All results below come from a machine-learned surrogate that estimates what the named method would give; none is a calculation or measurement. Some random noise has been added.

The entry for Cu(001) bonded to ζ-Fe2N-type V$_{2}$C(111) with 1.1e15 Cl atoms per square centimetre in between (remark: this method has passed no lab check, and failed one on pairs that react) records the ML-estimated r2SCAN+rVV10 relaxed work of separation as 0.90 J m-2.
When Al at an interstitial site at the boundary between Si(001) and a film of WGe$_{2}$ (remark: an idealized interface) is treated with ML-estimated r2SCAN, the interface segregation energy (referenced to the dopant inside the semiconductor, negative if the best interface site attracts it) is -2.6 eV.
In the case of a single Ga atom replacing Si at the interface between V$_{2}$C and Si(001) (remark: an idealized interface), the interface segregation energy (lowest-energy interface site minus semiconductor bulk site) from ML-estimated r2SCAN is -1.2 eV.
The ML-estimated r2SCAN result for the relaxed film-substrate work of separation of AgMg(110) deposited over 1.2e15 atoms/cm² of F on Mg-terminated aluminium diboride-type MgB$_{2}$(0001) (remark: not checked against measurements) is about 0.07 J m-2.
If you need the complex binding energy (neutral defects, positive = bound) for the Fe$_{\mathrm{i}}$–C$_{\mathrm{Sc}}$ complex in cubic Sc$_{2}$O$_{3}$ (Ia$\bar{3}$, no. 206), ML-estimated HSE06 gives about 3.1 eV.
Next is an interface between VGe$_{2}$ (CrSi2 type) and Ge(110) containing Au at an interstitial site (remark: an idealized interface), where ML-estimated r2SCAN puts the best-site segregation energy (interface minus semiconductor interior) at -2.6 eV.
Here the complex binding energy for neutral defects (energy released on pairing) for the complex formed by a substitutional tungsten dopant and titanium in an interstitial position in Si-I is given by ML-estimated HSE06 as 1.9 eV.
For a Bi atom occupying a N lattice site neighboring a Bi atom occupying a N lattice site in β-silicon nitride, the ML-estimated HSE06 E$_b$ for neutral pair from neutral constituents (energy cost of separating the pair) is 0.2 eV.
